Machine-learning estimates, not calculations

- cubic NbN (100)/tetragonal Hf2Si (001) interface: surrogate r2SCAN+rVV10 work of separation 3.07 J/m²
- orthorhombic V2MoO8 (010)/rhombohedral Sr2NI (10-14) interface: surrogate r2SCAN+rVV10 work of separation 1.96 J/m²